Rough figures, taken from calculations and perturbed at random.

Property: (0/-) thermodynamic transition level above the valence band edge; system: Sr on La's site in rhombohedral LaAlO3 (R-3c); approximate PBE0 value: 0.9 eV.
For Ag on Si's site next to interstitial H in diamond cubic Si (Fd-3m), the (+/0) thermodynamic transition level above the valence band edge at the approximate DFT-r2SCAN level of theory is 0.4 eV.
For the Cu-Zr pair (Cu$_\text{i}$–Zr$_\text{Hf}$) in monoclinic hafnium dioxide (P2$_1$/c), the (3+/2+) thermodynamic transition level above the valence band edge at the approximate DFT-HSE06 level of theory is about 0.58 eV.
Within the approximate PBE0 approximation, the (4+/2+) thermodynamic transition level above the valence band edge for the C-C pair (C$_\text{O}$–C$_\text{O}$) in m-hafnium dioxide (remark: C_O–C_O(+4) has rearranged away from the named sites; a level of C_O–C_O may be missing) takes the value 2.00 eV.
Modelling Mg on Ga's site next to O on P's site in zinc-blende GaP (F-43m) with approximate DFT-r2SCAN, one finds that the (-/2-) thermodynamic transition level above the valence band edge is about 1.6 eV.
The approximate PBE0 number for the (2+/0) thermodynamic transition level above the valence band edge of an oxygen divacancy (V$_\text{O}$–V$_\text{O}$) in β-gallia is about 3.1 eV.
The approximate DFT-r2SCAN value of the (2-/3-) thermodynamic transition level above the valence band edge for a B-vacancy complex (V$_\text{Ge}$–B$_\text{Ge}$) in diamond-cubic germanium (Fd-3m) is 0.1 eV.
